Surrogate-model predictions

We ran ML-estimated HSE06 on the manganese-silver pair (Mn_Zn–Ag_Zn) in zinc-blende ZnS [F-43m, cubic] and found that its E_bind (positive = bound) for (Ag_Zn-Mn_Zn)⁰ from Ag_Zn⁻ + Mn_Zn⁺ is 0.55 eV.
When the copper-carbon pair (Cu_i–C_O) in alpha-alumina [R-3c, rhombohedral] is calculated with estimated HSE06, the E_bind (positive = bound) for (C_O-Cu_i)⁰ from C_O⁻ + Cu_i⁺ is 1.69 eV.